Surrogate-model predictions for real and hypothetical materials

compound; space group; theory; effective mass of holes [m0]
CdAg₂Na₂I₆; C2/m; ML-r2SCAN meta-GGA; 1.1
Al₂Ba₃O₆; P1̄; ML-r2SCAN meta-GGA; 9